Surrogate-model predictions

{"compound": "film of Sc(0001) on FeB-type TiB(210)", "method": "estimated r²SCAN+rVV10", "remark": "this method has passed no lab check, and failed one on pairs that react", "interfacial cleavage energy [J m-2]": 3.29}
{"compound": "film of RuAl(110) on scheelite-type HfGeO4(001)", "method": "estimated r²SCAN+rVV10", "remark": "this method failed a lab check: a work of adhesion's change between two substrates", "interfacial cleavage energy [J m-2]": 1.55}
{"compound": "cubic ZrB12(111) with a cubic HfRu(110) overlayer", "method": "estimated r²SCAN+rVV10", "work of separation (WoS) [J m-2]": 5.29}
{"compound": "Ga(010) on MoB(110) (α-MoB structure)", "method": "estimated r²SCAN+rVV10", "remark": "this method has passed no lab check, and failed one on pairs that react", "interfacial cleavage energy [J m-2]": 2.52}